Approximate values from a learned model for real and hypothetical materials:

With ML-HSE06, we obtain for Ag3HgPbSe4 (No. 3) a predicted band gap including spin-orbit coupling of 0.03 eV. With ML-HSE06, we obtain for B5H16C12N3 (No. 82) a predicted band gap including spin-orbit coupling of 4.44 eV. With ML-HSE06, we obtain for CsRb2Cd2H7 (No. 14) a predicted band gap including spin-orbit coupling of 4.06 eV. Calculations on K2NaGa3I6 (No. 12) with ML-r2SCAN+rVV10 yield a predicted band gap including spin-orbit coupling of 2.75 eV.